# Surrogate-model predictions for materials that may not exist

Formula; Space group; Method; Average electron effective mass [m_e]
Cs2 Nd2 S1 Se3; R-3m; ML-HSE06 with spin-orbit coupling where it matters, over all directions; 0.50
Cr1 F7 Mn1; P-1; ML-r²SCAN+U; 4.4
RbSmGaH7; I4/mmm; ML-DFT (r2SCAN); 0.60
NaGaBr5; C2/c; ML-r²SCAN+U+rVV10; 5.4
F4 Hg1 Na2; I4_1/amd; ML-r²SCAN+rVV10; 0.62
Ag2 Ge1 Hg1 S4; Pc; ML-r²SCAN, without spin-orbit coupling, over all directions; 0.155
Y3Zn3Sn3WSe12; P1; ML-DFT (r2SCAN); 1.95
Hf3 N12 O48 Ti3 W2; R3; ML-DFT (r2SCAN); 15.9
Ba1 Gd2 O7 Sc2; P4_2/mnm; ML-DFT (r2SCAN); 1.60
Au1 Ca1 F8 Mn1; R3; ML-DFT (r2SCAN); 5.5
Ba3 I2 Te4; C2/c; ML-r²SCAN+rVV10; 0.69
Cs1 Ga2 O6 Ru1; P31m; ML-r²SCAN+rVV10; 6.4
Cd2 Cs3 H8 Rb1; P-3m1; ML-DFT (r2SCAN); 0.57
C6H4N3LiO3S; P2_1/c; ML-r²SCAN+rVV10; 7.1
Ce2 Li3 Pt2 S10 Y1; C2/m; ML-r²SCAN+rVV10; 1.96
O8 P2 Sr1 V1; P-1; ML-r²SCAN+U; 9.8